Estimates, from a fitted model

ML-estimated E_g [eV]:
PAgS = 1.51
CuGa0.78In0.22S2 = 2.15
In0.999B0.002S0.999 = 1.93
Ga1.1Fe0.9O3 = 2.34
Lu4Ti(SeO)4 = 0.29
SrAlSiF = 0.79
Fe6Ge8CF32 = 3.69
Cs2Sn0.8In0.2I5.89 = 1.22
Sb2S2.81Se0.19 (Pnma) = 1.60
Mg2Si0.04Ge0.96 = 0.70
CaAg2GeS4 (I-42m) = 1.89
K7Sc3Co2Se10 = 1.58
Ho3Al2Fe3O12 = 2.35
Ba4Sb3S8Br = 2.07
CaMn3O4 = 3.43
Ag2MgSe2 = 1.39
In4Cr2.96Al0.04S10 = 1.32
Pb0.96Sr0.04TiO3 = 3.63
FeAsO = 0.46
K2Tl3Cr2SbSe7 = 1.06
Ge3.95Sn0.05Bi2Se7 = 0.76
NaBi(GeSe3)2 (P-31c) = 1.35
OsI2O = 0.72
Y2Ge2S1.05O5.95 = 4.16